Compound	Space group	Method	Predicted band gap [eV]
OsSi2	Cmce	ML-QSGW	1.56
BaBi<sub>2</sub>Sn	Cmcm	ML-hybrid DFT (HSE06)	0.00
PdPu<sub>2</sub>S<sub>4</sub>	Fdd2	ML-hybrid DFT (HSE06)	0.55
CuAsSe	Pnma	ML-HSE06 with spin-orbit coupling	0.10
Al<sub>4</sub>Cu<sub>3</sub>GeS<sub>6</sub>	P4/mbm	ML-hybrid DFT (HSE06)	0.44
C10H17N3O6	P-1	ML-hybrid DFT (HSE06)	4.77
F<sub>6</sub>SnTl<sub>2</sub>Zn	P1	ML-hybrid DFT (HSE06)	3.92
InSSe	C2	ML-G0W0 with spin-orbit coupling	1.89
CdGa<sub>3</sub>GeIn<sub>2</sub>P<sub>8</sub>	I-4	ML-hybrid DFT (HSE06)	0.00
Cd<sub>2</sub>HgS<sub>4</sub>Zn	I4/mmm	ML-GW (G0W0@HSE06)	1.06
Rh<sub>2</sub>S<sub>4</sub>Sr	Pnma	ML-evGW0	1.34
CaLu<sub>2</sub>N<sub>4</sub>Th	Imma	ML-hybrid DFT (HSE06)	1.21